{"compound": "ZrNi2ZnMg4", "space_group": "I4/mmm", "method": "ML-r2SCAN", "cohesive energy [eV per atom]": 3.1}
{"compound": "AgAuO4", "space_group": "P2/c", "method": "ML-r²SCAN shifted to the HSE06 gap", "predicted onset energy in excess of the band gap E_g [eV]": 0.19}